{"formula": "hexagonal Sc₃Ir₂In₃", "sg": "P6̄2m", "xc": "ML-r²SCAN", "ε2 at 1 eV excluding the intraband (Drude) term": 46.0}
{"formula": "monoclinic Mn₂SbTe₂", "sg": "P2₁/m", "xc": "ML-r2SCAN+rVV10", "ε2 at 1 eV excluding the intraband (Drude) term": 22.4}
{"formula": "orthorhombic Lu₆Cu₅Ge", "sg": "Immm", "xc": "ML-r²SCAN", "ε2 at 1 eV excluding the intraband (Drude) term": 27.0}
{"formula": "orthorhombic Ca₄Rh₃Te", "sg": "C222₁", "xc": "ML-r²SCAN", "ε2 at 1 eV excluding the intraband (Drude) term": 15.9}
{"formula": "tetragonal HfNbIr₂", "sg": "P4/mmm", "xc": "ML-r²SCAN", "ε2 at 1 eV excluding the intraband (Drude) term": 17.9}
{"formula": "rhombohedral WFe₇Al₁₂Si₁₀", "sg": "R3", "xc": "ML-r²SCAN", "ε2 at 1 eV excluding the intraband (Drude) term": 13.1}
{"formula": "hexagonal Nb₆RhSb₂", "sg": "P6̄2m", "xc": "ML-r²SCAN", "ε2 at 1 eV excluding the intraband (Drude) term": 44.8}
{"formula": "tetragonal TiMnGa₂", "sg": "P4/mmm", "xc": "ML-r²SCAN", "ε2 at 1 eV excluding the intraband (Drude) term": 29.4}
{"formula": "hexagonal Ni₃Pd₂Pt₃Rh₃", "sg": "P6/mmm", "xc": "ML-r²SCAN", "ε2 at 1 eV excluding the intraband (Drude) term": 61}
{"formula": "tetragonal Ta₃CoAg₃Ir₂Rh₃", "sg": "I4̄m2", "xc": "ML-r²SCAN", "ε2 at 1 eV excluding the intraband (Drude) term": 34.0}
{"formula": "orthorhombic Ta₁₂Fe₃Sn", "sg": "Pmmm", "xc": "ML-r²SCAN", "ε2 at 1 eV excluding the intraband (Drude) term": 55.1}
{"formula": "hexagonal YMn₆As₄", "sg": "P6̄m2", "xc": "ML-r²SCAN", "ε2 at 1 eV excluding the intraband (Drude) term": 28.6}
{"formula": "orthorhombic Mo₂InSi₂", "sg": "Pbam", "xc": "ML-r²SCAN", "ε2 at 1 eV excluding the intraband (Drude) term": 18.9}
{"formula": "MgZrRu2", "sg": "P4/mmm", "xc": "ML-r²SCAN", "ε2 at 1 eV excluding the intraband (Drude) term": 16.1}
{"formula": "orthorhombic Ca₅MgGa₅Ge₂", "sg": "Pmm2", "xc": "ML-r²SCAN", "ε2 at 1 eV excluding the intraband (Drude) term": 19.4}
{"formula": "ScZr2Bi", "sg": "I-4", "xc": "ML-r²SCAN", "ε2 at 1 eV excluding the intraband (Drude) term": 35.1}
{"formula": "rhombohedral Sm₃Y₃MgS₈", "sg": "R3̄m", "xc": "ML-r²SCAN", "ε2 at 1 eV excluding the intraband (Drude) term": 2.59}
{"formula": "tetragonal VTi₂Ga₅", "sg": "I4/mmm", "xc": "ML-r²SCAN", "ε2 at 1 eV excluding the intraband (Drude) term": 30.5}
{"formula": "monoclinic Zr₆BN₃", "sg": "P2₁/m", "xc": "ML-r²SCAN", "ε2 at 1 eV excluding the intraband (Drude) term": 30.4}
{"formula": "orthorhombic YMg₆TaGaAu₂₆", "sg": "Pnma", "xc": "ML-r²SCAN", "ε2 at 1 eV excluding the intraband (Drude) term": 52.0}
{"formula": "orthorhombic CrCoAl₂", "sg": "Pmma", "xc": "ML-r²SCAN", "ε2 at 1 eV excluding the intraband (Drude) term": 27.6}
{"formula": "tetragonal Ca₂Pd₃AuAl₄", "sg": "P4̄m2", "xc": "ML-r²SCAN", "ε2 at 1 eV excluding the intraband (Drude) term": 37.2}
{"formula": "orthorhombic Ba₈RuNiIr₂", "sg": "Cmmm", "xc": "ML-r²SCAN", "ε2 at 1 eV excluding the intraband (Drude) term": 17.8}
{"formula": "tetragonal Y₆Zn₂Bi₃Ru₆Rh₃", "sg": "I4̄m2", "xc": "ML-r²SCAN", "ε2 at 1 eV excluding the intraband (Drude) term": 37.0}